Approximate values from a learned model (not simulated directly).

Crystal & Symmetry & System & Theory & Remark & Result \\
\hline
Zr3Ge8Sn & P3m1 & (0001) surface & ML-RPBE & - & adsorption energy of S by RPBE -0.34 eV \\
I4/mmm ZrAl3(001) on Pnma Ca2Sn(100) & - & - & ML-r²SCAN+rVV10 & this method failed a lab check & work of separation 1.36 J/m² \\
Be$_2$SiC$_2$ & No. 186 & temp. 300 K & ML-r²SCAN & - & isotopically pure lattice thermal conductivity 60 W/(m K) \\
ordered Sr$_{0.5}$Ca$_{0.5}$SnO$_3$ & No. 148 & - & ML-r²SCAN & without LO-TO splitting & highest zone-center phonon 634 cm⁻¹ \\
MgRb$_3$H$_5$ & No. 140 & - & ML-DD-r²SCANH with spin-orbit coupling & - & estimated band gap 5.74 eV \\
crystalline Hf$_3$WN$_4$ in contact with a-Al$_2$O$_3$ & - & - & ML-r²SCAN & a learned potential made the glass & unrelaxed work of separation 1.05 J/m² \\
Ru(0001)/CuAlTe$_2$(001) interface & - & - & ML-r²SCAN+rVV10 with HSE06 band edges & this method failed a lab check & electron barrier 1.79 eV \\
Cu(111) on LaInO3(001) (orthorhombic perovskite structure) & - & - & ML-r²SCAN+rVV10 & this method failed a lab check & work of separation 1.40 J/m² \\